| Compound | Space group | Case | Method | Remark | Result |
|---|---|---|---|---|---|
| β-Al0.25In0.5Ga1.25O3/β-Al0.5In0.5GaO3 on β-Al0.5Ga1.5O3(001) | - | - | an ML model of a dielectric-dependent hybrid + SOC | this method failed a lab check | conduction band offset ΔE_c (positive if lower in β-Al₀.₂₅In₀.₅Ga₁.₂₅O₃) 0.16 eV |
| tetragonal Ba₃In₂O₅Cl₂ | I4/mmm | (001) face | an ML model of the study of adsorption in HSE06 (starting from r2SCAN+rVV10's structures) | - | HSE06 adsorption energy of CO -0.01 eV |
| monoclinic Li₅Y₂Zn₁₂Te₁₂Pd₁₅ | Pm | - | ML-r2SCAN+rVV10 | - | estimated band gap 0.00 eV |
| cubic ZnAl | Pm3̄m | (110) face | ML-r2SCAN | - | energy of adsorption of COOH (r²SCAN meta-GGA) -1.03 eV |
| amorphous Ge21As15Te64 | - | - | ML-r2SCAN | a learned potential made the glass | DC dielectric constant 24.1 |
| Re(0001) in contact with BaO(110) | - | - | ML-r2SCAN+rVV10 | this method failed a lab check | reversible work per unit area to separate the interface into two free surfaces 1.39 J/m² |
| Mg3CdTe4 | P-4m2 | F on Te's site, in the growth that favours it most | ML-r2SCAN+rVV10 with HSE06 band edges | further charges may be stable | formation energy ΔE_f with the Fermi level at the center of the bandgap 1.71 eV |
| orthorhombic BaB₄O₇ | Pmn2₁ | - | ML-r2SCAN | - | static ε_r 9.2 |
| amorphous ZrO₂/crystalline Ti₃Ru interface, interfacial oxygen 7 nm⁻² | - | - | ML-r2SCAN | a learned potential made the glass; this method failed a lab check | effective gate work function φ_m,eff 3.64 eV |
| Na2YAcTe4 | P-3m1 | - | ML-r2SCAN+rVV10 | - | CBM effective mass 0.54 m_0 |
| triclinic Cs₂Li₂SiSe₄ | P1̄ | - | ML-r2SCAN+rVV10 | - | estimated band gap 3.03 eV |
| RbSmO₂(0001) (R3̄m)/RbYS₂(0001) (R3̄m) interface | - | - | ML-r2SCAN+rVV10 with HSE06 band edges | 4f levels left out | valence band offset ΔE_v (positive if lower in RbYS₂) -0.34 eV |
| LaInN2 | Pnma | (102) surface, from the bulk band edges | ML-HSE06 | - | IP 3.91 eV |
| hexagonal TiPt₃Sb₅ | P6₃/mmc | (101̄2) face | ML-r2SCAN | - | surface energy 0.69 J/m² |
| cubic Fr₂AgInCl₆ | Fm3̄m | - | ML-HSE06 | - | estimated band gap 2.31 eV |
| Sc₄C₃(110) (I4̄3d)/BaSnO₃(100) (Pm3̄m) interface | - | - | ML-r2SCAN+rVV10 with HSE06 band edges | - | valence band offset ΔE_v (positive if lower in BaSnO₃) 3.48 eV |
| triclinic C₁₉H₁₅NO₂ | P1̄ | - | ML-HSEsol | - | estimated band gap 3.27 eV |
| Fe₇₄P₁₅Cr₁₁ glass | - | - | ML-r2SCAN | a learned potential made the glass | formation energy 0.00 eV per atom |
| amorphous HfO₂/MgPt interface | - | - | ML-r2SCAN | a learned potential made the glass | rigid work of separation 2.31 J/m² |
| BP(100) (F4̄3m)/BaHBr(001) (P4/nmm) interface, coincidence cell 2 | - | - | ML-r2SCAN+rVV10 with HSE06 band edges | - | valence band offset ΔE_v (positive if lower in BaHBr) 0.57 eV |
| Na2Mg3F8 | Cmcm | - | ML-r2SCAN+rVV10 | - | CBM effective mass 0.56 m_0 |
| amorphous Zn34Fe35B17In14 oxide | - | - | ML-r2SCAN+rVV10 | a learned potential made the glass | Young's modulus E 89 GPa |
| monoclinic KRaLaTe₂S | Cm | (110) face | ML-r2SCAN+rVV10 | - | IP 4.68 eV |
| amorphous Si₀.₆₂Al₀.₂₇Ca₀.₁₁O₁.₁₀₈N₀.₄₃₁ | - | - | ML-r2SCAN | a learned potential made the glass | DC dielectric constant 7.33 |
| MoTe₂ monolayer/PtTe | - | - | ML-r2SCAN+rVV10 with HSE06 band edges | this method failed a lab check | n-SBH 0.96 eV |
| monoclinic InGa₂ScO₆ | Cm | - | ML-r2SCAN+rVV10 | - | ΔH_f -2.50 eV per atom |
| GaRh7 | Fm-3m | - | ML-r2SCAN | - | ΔH_f -0.17 eV per atom |
| NaTaO₃/Pb₀.₅Ba₀.₅HfO₃, coherently strained to (001)-oriented LaGaO₃ | - | - | an ML model of a dielectric-dependent hybrid + SOC | this method failed a lab check | valence band offset ΔE_v (positive if lower in Ba₀.₅Pb₀.₅HfO₃) -1.00 eV |
| K3LaBi2S6 | P21/m | - | ML-HSE06 | - | high-frequency dielectric constant 5.86 |
| Mg(0001) (P6₃/mmc)/PdGe(011) (Pnma) junction | - | - | ML-r2SCAN+rVV10 | this method failed a lab check | work per unit area to separate the interface into two free surfaces 1.76 J/m² |
| monoclinic ErIn₂O₄ | C2/m | - | ML-HSE06 | 4f levels left out | estimated band gap 2.56 eV |
| cubic In₃Se₄ | I4̄3d | neutral missing Se atom (v_Se), Se-rich | ML-r2SCAN+rVV10 | - | formation enthalpy 1.05 eV |